Machine-learning estimates, not calculations

- film of cubic BP(100) on rhombohedral RbPrSe2(0001): surrogate r2SCAN+rVV10 separation work 0.5 J/m2
- R-3m RbDyO2(0001) on Fm-3m Cs2GeF6(110): surrogate r2SCAN+rVV10 separation work 0.3 J/m2
- film of hexagonal MoTe2(0001) on monoclinic SrBi2O4(100): surrogate r2SCAN+rVV10 separation work 0.3 J/m2
- P-6m2 WC(10-10) on Pnma Ca2Sn(001): surrogate r2SCAN+rVV10 (remark: this method failed a lab check: work of separation) separation work 2.1 J/m2
- film of hexagonal HfB2(10-11) on face-centered cubic Au(110): surrogate r2SCAN+rVV10 separation work 2.8 J/m2
- film of cubic AlAs(110) on tetragonal Ba2CaWO6(001): surrogate r2SCAN+rVV10 separation work 1.3 J/m2
- film of tetragonal TaRu(101) on cubic YPt3(100): surrogate r2SCAN+rVV10 separation work 5 J/m2
- Ir(111) on MoO2(100) (tugarinovite structure): surrogate r2SCAN+rVV10 (remark: this method has passed no lab check, and failed one on pairs that react) ideal work of separation (W_sep) 1.8 J/m2